Task: estimate the ML-r2SCAN+rVV10 result for amorphous GaGeSbTe (atomic ratio Ga:Ge:Sb:Te = 24:17:16:43) (remark: a learned potential made the glass).
Answer: Young's modulus E 33.9 GPa

Q: What does ML-r2SCAN+rVV10 give for amorphous Ti$_{21.7}$La$_{13.9}$O$_{64.3}$ (remark: a learned potential made the glass)?
A: The Young's modulus E is 100 GPa.

Task: estimate the ML-r2SCAN+rVV10 result for amorphous Mg$_{21.8}$Al$_{17.9}$Ti$_{3.9}$O$_{56.4}$ (remark: a learned potential made the glass).
Answer: Young's modulus E 129 GPa

Q: What does ML-r2SCAN+rVV10 give for amorphous B$_{26}$Ti$_{7.9}$Si$_{3.8}$O$_{62.3}$ (remark: a learned potential made the glass)?
A: The Young's modulus E is 41.9 GPa.

Task: estimate the ML-r2SCAN+rVV10 result for amorphous In$_{21.8}$Sn$_{12.9}$Zr$_{2.2}$O$_{63}$ (remark: a learned potential made the glass).
Answer: Young's modulus E 116 GPa

Q: What does ML-DFT (r2SCAN) give for AlSi glass (atomic ratio Al:Si = 64:36) (remark: a learned potential made the glass; the modulus is about 15% above a fully relaxed glass's)?
A: The Young's modulus E is 88 GPa.

Task: estimate the ML-r2SCAN+rVV10 result for amorphous Ga54Zn26Sn20 oxide (remark: a learned potential made the glass).
Answer: Young's modulus E 114 GPa

Task: estimate the ML-r2SCAN+rVV10 result for amorphous Si45N25C22O8 at 2.773 g/cm³ (remark: a learned potential made the glass).
Answer: Young's modulus E 238 GPa

Task: estimate the ML-DFT (r2SCAN) result for amorphous Fe62Mo20Ni11B7 (remark: a learned potential made the glass; the modulus is about 15% above a fully relaxed glass's).
Answer: Young's modulus E 152 GPa

Task: estimate the ML-r2SCAN+rVV10 result for amorphous Sn$_{16.2}$In$_{13.2}$Ga$_{4.4}$Al$_{2.9}$O$_{63.2}$ (remark: a learned potential made the glass).
Answer: Young's modulus E 121 GPa

Q: What does ML-r2SCAN+rVV10 give for amorphous SiO2–Al2O3–Bi2O3 (74.2 mol% SiO2, 13.8 mol% Al2O3, 11.9 mol% Bi2O3) (remark: a learned potential made the glass)?
A: The Young's modulus E is 65 GPa.

Task: estimate the ML-r2SCAN+rVV10 result for amorphous SiN:H (52 at.% Si, 33 at.% N and 15 at.% H, mass density 2.543 g cm⁻³) (remark: a learned potential made the glass).
Answer: Young's modulus E 152 GPa